ML estimates (not simulated directly):

Task: estimate the ML-DFT-r2SCAN result for Pd₈Si (I4/mmm, #139).
Answer: B0 189 GPa